Learned estimates of DFT results (not first-principles results).

[ML-r2SCAN+U] BaCo2O3 (space group Immm) (remark: without LO-TO splitting): highest Γ-point phonon frequency = 559 cm^-1
[ML-r2SCAN+U] PuMgCrPO9 (space group P63/mmc, no. 194) (remark: without LO-TO splitting): highest Γ-point phonon frequency = 1059 cm^-1
[ML-r2SCAN+rVV10] Ca5Se4O (space group P-1, no. 2) (remark: without LO-TO splitting): highest Γ-point phonon frequency = 373 cm^-1
[ML-r2SCAN+rVV10] In2SbP (space group I-42d) (remark: without LO-TO splitting): highest Γ-point phonon frequency = 312 cm^-1
[ML-r2SCAN meta-GGA] magnesium tantalum oxide (Mg3TaO5) (space group P21/m, no. 11) (remark: without LO-TO splitting): highest Γ-point phonon frequency = 747 cm^-1
[ML-r2SCAN meta-GGA] Zr10Sc5Ge4C2 (space group P-3, no. 147) (remark: without LO-TO splitting): highest Γ-point phonon frequency = 519 cm^-1
[ML-r2SCAN meta-GGA] Ti4In8Sn8Bi2P3 (space group R3) (remark: without LO-TO splitting): highest Γ-point phonon frequency = 315 cm^-1
[ML-r2SCAN meta-GGA] intermetallic Zr7Rh3 (space group P63mc, no. 186) (remark: without LO-TO splitting): highest Γ-point phonon frequency = 213 cm^-1
[ML-r2SCAN+U] CaNi2Cr(VO4)3 (space group Imma) (remark: without LO-TO splitting): highest Γ-point phonon frequency = 934 cm^-1
[ML-r2SCAN meta-GGA] NdNbS4 (space group I41/a) (remark: without LO-TO splitting): highest Γ-point phonon frequency = 435 cm^-1
[ML-r2SCAN+rVV10] AlOCl (space group Pmmn, no. 59) (remark: without LO-TO splitting): highest Γ-point phonon frequency = 774 cm^-1
[ML-r2SCAN meta-GGA] NaLuGeO4 (space group Pnma, no. 62) (remark: without LO-TO splitting): highest Γ-point phonon frequency = 837 cm^-1
[ML-r2SCAN meta-GGA] VO(AsO4) (space group P31) (remark: without LO-TO splitting): highest Γ-point phonon frequency = 1044 cm^-1
[ML-r2SCAN meta-GGA] Na2BiPSe4 (space group Cm, no. 8) (remark: without LO-TO splitting): highest Γ-point phonon frequency = 370 cm^-1
[ML-r2SCAN meta-GGA] Ca10MgTaGaIr3O21 (space group P-1, no. 2) (remark: without LO-TO splitting): highest Γ-point phonon frequency = 754 cm^-1
[ML-r2SCAN meta-GGA] Tl4Pa5O15 (space group P4/mmm) (remark: without LO-TO splitting): highest Γ-point phonon frequency = 711 cm^-1